Machine-learning estimates, not calculations

{"compound": "NbP(103) (I41md) on RbTmS2(10-14) (R-3m)", "method": "surrogate r²SCAN+rVV10", "remark": "this method failed a lab check: work of separation", "work per unit area to separate the interface into two free surfaces [J/m2]": 0.72}